Predictions of a model fitted to DFT for materials that may not exist (not first-principles results)

## Ba0.5Pb0.5TiO3/SrTi0.75Ge0.25O3 heterostructure, (001) orientation, at the in-plane lattice constant of La0.5Y0.5Al0.25Lu0.75O3
an ML model of a dielectric-dependent hybrid+SOC results
remark: this method failed a lab check
band offset CBM(SrTi0.75Ge0.25O3) − CBM(Ba0.5Pb0.5TiO3): 0.27 eV

## SrZrO3/AgTa0.5Sb0.5O3 on Ba0.5Pb0.5TiO3(001)
an ML model of a dielectric-dependent hybrid+SOC results
remark: this method failed a lab check
band offset CBM(AgTa0.5Sb0.5O3) − CBM(SrZrO3): -1.51 eV

## Sr0.5Ca0.5Hf0.5Sn0.5O3/Ba0.5Sr0.5TiO3 heterostructure, (001) orientation, at the in-plane lattice constant of Ba0.5Sr0.5HfO3
an ML model of a dielectric-dependent hybrid+SOC results
remark: this method failed a lab check
band offset CBM(Ba0.5Sr0.5TiO3) − CBM(Sr0.5Ca0.5Hf0.5Sn0.5O3): -2.40 eV

## PbSnO3/LaAlO3 heterostructure, (001) orientation, at the in-plane lattice constant of AgNbO3
an ML model of a dielectric-dependent hybrid+SOC results
remark: this method failed a lab check
band offset CBM(LaAlO3) − CBM(PbSnO3): 1.70 eV

## KNbO3/BaZr0.75Ge0.25O3 heterostructure, (001) orientation, at the in-plane lattice constant of BaZr0.75Ti0.25O3
an ML model of a dielectric-dependent hybrid+SOC results
remark: this method failed a lab check
band offset CBM(BaZr0.75Ge0.25O3) − CBM(KNbO3): 2.25 eV

## β-Al1.25In0.5Ga0.25O3/β-Al1.5Ga0.5O3 heterostructure, (−201) orientation, at the in-plane lattice constant of β-Al1.5Ga0.5O3
an ML model of a dielectric-dependent hybrid+SOC results
remark: this method failed a lab check
band offset CBM(β-Al1.5Ga0.5O3) − CBM(β-Al1.25In0.5Ga0.25O3): 0.84 eV

## β-Al0.5Ga1.5O3/β-Al1.25In0.5Ga0.25O3 heterostructure, (−201) orientation, at the in-plane lattice constant of β-Ga2O3
an ML model of a dielectric-dependent hybrid+SOC results
remark: this method failed a lab check
band offset CBM(β-Al1.25In0.5Ga0.25O3) − CBM(β-Al0.5Ga1.5O3): 0.29 eV

## K0.5Ag0.5TaO3/KNbO3 heterostructure, (001) orientation, at the in-plane lattice constant of SrTi0.25Ge0.75O3
an ML model of a dielectric-dependent hybrid+SOC results
remark: this method failed a lab check
band offset CBM(KNbO3) − CBM(K0.5Ag0.5TaO3): -0.80 eV

## β-Al0.5In0.25Ga1.25O3/β-AlIn0.5Ga0.5O3 on β-AlGaO3(−201)
an ML model of a dielectric-dependent hybrid+SOC results
remark: this method failed a lab check
band offset CBM(β-AlIn0.5Ga0.5O3) − CBM(β-Al0.5In0.25Ga1.25O3): -0.03 eV

## LaAl0.5Lu0.5O3/LaScO3 heterostructure, (001) orientation, at the in-plane lattice constant of SrZrO3
an ML model of a dielectric-dependent hybrid+SOC results
remark: this method failed a lab check
band offset CBM(LaScO3) − CBM(LaAl0.5Lu0.5O3): -0.49 eV

## BaZr0.75Ti0.25O3/CaTiO3 on Sr0.5Ca0.5ZrO3(001)
an ML model of a dielectric-dependent hybrid+SOC results
remark: this method failed a lab check
band offset CBM(CaTiO3) − CBM(BaZr0.75Ti0.25O3): -0.43 eV

## Ba0.5Sr0.5HfO3/Sr0.5Ca0.5HfO3 on LaScO3(001)
an ML model of a dielectric-dependent hybrid+SOC results
remark: this method failed a lab check
band offset CBM(Sr0.5Ca0.5HfO3) − CBM(Ba0.5Sr0.5HfO3): 0.47 eV